{"formula": "AsP3O9", "sg": "Cc, no. 9", "xc": "ML-DFT (r2SCAN)", "hole mass [mₑ]": 7}
{"formula": "Ca6ZnRu2O12", "sg": "C2/m", "xc": "ML-hybrid DFT (HSE06)", "estimated energy gap [eV]": 2.5}
{"formula": "P42/mnm TaO2(110) on P21/c Ba2TiO4(001)", "xc": "ML-r2SCAN+rVV10 with HSE06 band edges", "remark": "this method failed a lab check", "n-type barrier height [eV]": 2.2}
{"formula": "Ti2Ag3NaSe6", "sg": "Ama2, no. 40", "xc": "ML-r2SCAN+rVV10", "G [GPa]": 12}
{"formula": "NpYRb2Te4", "sg": "P2/m, no. 10", "xc": "ML-hybrid DFT (HSE06)", "high-frequency dielectric constant": 5.7}
{"formula": "Rh3Zn/Al2O3 stack", "xc": "ML-DFT (r2SCAN)", "remark": "a learned potential made the glass", "ideal work of separation with unrelaxed surfaces [J/m2]": 1.3}
{"formula": "NiTiB2O6", "sg": "R-3, no. 148", "xc": "ML-DFT (r2SCAN)", "remark": "without LO-TO splitting", "top zone-centre optical mode [cm^-1]": 1234}
{"formula": "GaBaSi", "sg": "P6_3/mmc, no. 194", "case": "(11-28)-oriented surface", "xc": "ML-DFT (r2SCAN)", "surface energy σ [J/m2]": 0.7}
{"formula": "Rh2Si in contact with α-Ga2O3(0001)", "xc": "ML-DFT (r2SCAN)", "interface energy per unit area [J/m2]": 1.4}
{"formula": "GaIr2RuCa", "sg": "P4/mmm, no. 123", "xc": "ML-DFT (r2SCAN)", "E_f [eV atom⁻¹]": -0.3}
{"formula": "Fm-3m LaSb(100) on I-42d AgGaS2(101)", "xc": "ML-r2SCAN+rVV10 with HSE06 band edges", "remark": "this method failed a lab check", "n-type barrier height [eV]": 0.8}
{"formula": "amorphous boron silicon oxynitride (Si/(B+Si) = 0.4, N/(N+O) = 0.35)", "xc": "ML-r2SCAN with HSE06's shift", "remark": "a learned potential made the glass; this method failed a lab check", "estimated optical band gap (Tauc) [eV]": 5.2}
{"formula": "Pd2ZnK2O6", "sg": "C2/m, no. 12", "xc": "ML-hybrid DFT (HSE06)", "estimated energy gap [eV]": 3.0}
{"formula": "film of cubic YNiBi(110) on orthorhombic CaZrO3(100)", "xc": "ML-r2SCAN+rVV10", "remark": "this method failed a lab check", "work of separation [J/m2]": 1.5}
{"formula": "FeGe in contact with Ga2AsP(110)", "xc": "ML-r2SCAN with HSE06 band edges", "remark": "this method failed a lab check", "n-type barrier height [eV]": 1.0}
{"formula": "Cd2P6O17", "sg": "P2_1/c, no. 14", "case": "(001)-oriented surface, from the bulk band edges", "xc": "ML-DFT (r2SCAN)", "ionisation energy [eV]": 8.9}
{"formula": "a-Si0.47La0.39B0.14O1.735", "xc": "ML-r2SCAN+rVV10", "remark": "a learned potential made the glass", "density [g/cc]": 4.2}
{"formula": "Ni2Ra6Se", "sg": "P4/nmm, no. 129", "xc": "ML-DFT (r2SCAN)", "bulk modulus [GPa]": 13}
{"formula": "cubic ScNiSb(110) on top of trigonal SrMg2Bi2(0001)", "xc": "ML-r2SCAN+rVV10 with HSE06 band edges", "Ev(film) - Ev(substrate) [eV]": 0.2}
{"formula": "film of cubic LiCl(100) on cubic C(111), fit 3", "xc": "ML-r2SCAN+rVV10", "remark": "this method failed a lab check", "work of separation [J/m2]": 0.8}
{"formula": "WSm6Ca4S4O20", "sg": "R-3, no. 148", "xc": "ML-DFT (PBEsol)", "remark": "4f levels left out", "estimated energy gap [eV]": 0.8}
{"formula": "InNi2CoB", "sg": "P4/mmm, no. 123", "xc": "ML-DFT (r2SCAN)", "plasma energy ħω_p [eV]": 3.4}
{"formula": "a-Hf0.49Si0.27Ta0.24O2.12", "xc": "ML-r2SCAN with HSE06's shift", "remark": "a learned potential made the glass; this method failed a lab check", "estimated optical band gap (Tauc) [eV]": 5.1}
{"formula": "AlNaGe", "sg": "P-6m2, no. 187", "case": "one aluminum and one germanium atom with their lattice sites swapped, charge: 0", "xc": "ML-DFT (r2SCAN)", "formation energy of a pair of neighbouring anti-site defects [eV]": 1.1}
{"formula": "ScCu2Ga in contact with c-BN(110)", "xc": "ML-DFT (r2SCAN)", "interface energy per unit area [J/m2]": 2.8}
{"formula": "Zn0.625Hg0.375S/Ga0.875Al0.125As heterojunction on a (110) GaAs substrate", "xc": "ML-HSE06 with spin–orbit coupling", "remark": "this method failed a lab check", "Ec(second layer) - Ec(first layer) [eV]": 0.7}
{"formula": "Pd5Ni2Co5", "sg": "Cmmm, no. 65", "xc": "ML-r2SCAN+rVV10", "G [GPa]": 80}
{"formula": "ML PdSe2 on a Nb2CS2 electrode", "xc": "ML-r2SCAN+rVV10", "work of separation without relaxation [J/m2]": 0.3}
{"formula": "ErGd2Br9O27", "sg": "P-1, no. 2", "xc": "ML-DFT (r2SCAN)", "hole mass [mₑ]": 10}
{"formula": "TaNi2Ga in contact with ZnO(0001)", "xc": "ML-r2SCAN with HSE06 band edges", "remark": "this method failed a lab check", "n-type barrier height [eV]": -0.7}
{"formula": "Hf2Cu in contact with AlN(000-1)", "xc": "ML-r2SCAN with HSE06 band edges", "remark": "this method failed a lab check", "n-type barrier height [eV]": 1.2}
{"formula": "Fe0.53Ni0.32B0.15 amorphous alloy", "xc": "ML-DFT (r2SCAN)", "remark": "a learned potential made the glass", "formation energy per atom (E_form) [eV atom⁻¹]": 0.0}